Ba2Li2Ga3As2 (space group C2/m, no. 12)
functional: ML-r2SCAN+rVV10
interband ε2 (1.5 eV): 11.7

LiGd4AuO8 (space group Cmmm), at 300 K
functional: ML-DFT-r2SCAN
median free path (heat carriers): 27.5 nm